These calculated values have been blurred a little, so none is exact

When the Y_Al-O_i complex in α-Al2O3 is calculated with approximate HSE06, the +1/0 charge-state transition energy above the VBM is 1.04 eV.
When the V_P-H_i complex in zinc-blende GaP in F-43m is calculated with approximate HSE06 (remark: v_P–H_i can rearrange into a lower defect), the 0/-1 charge-state transition energy above the VBM is 1.38 eV.